compound; space group; system; method; remark; result
Tl in Al at 800 K; -; -; ML-DFT-r2SCAN; -; free energy of grain boundary segregation -0.7 eV
TlAu2TiAs2; P63/mmc, no. 194; point defect Vac_Ti⁰, Ti-rich regime; ML-DFT-r2SCAN; -; defect formation enthalpy ΔH_f 2.6 eV
KxNa1−xTaO3 (x = 0.5)/SrZrxHf1−xO3 (x = 0.5) interface (substrate: SrZr0.75Sn0.25O3(001)); -; -; an ML model of a dielectric-dependent hybrid+SOC; this method failed a lab check; valence band offset of K0.5Na0.5TaO3 with respect to SrZr0.5Hf0.5O3 0.5 eV
SrCuCrF6; I4/mmm; -; ML-r2SCAN+U; without LO-TO splitting; top zone-centre optical mode 527 cm-1